Surrogate-model predictions

## HfO2 (Pca21), nearest-neighbour configuration of a single Ca atom replacing Hf and an interstitial Cr atom
estimated HSE06 results
reaction energy gain for Ca_Hf(-2) + Cr_i(-2) → Ca_Hf–Cr_i(-4): -0.26 eV

## α-SnO (P4/nmm), single K atom replacing Sn as a nearest neighbour of Li occupying one Sn site
estimated HSE06 results
binding energy for K_Sn(-1) + Li_Sn(-1) + h⁺ → K_Sn–Li_Sn(-1): 0.33 eV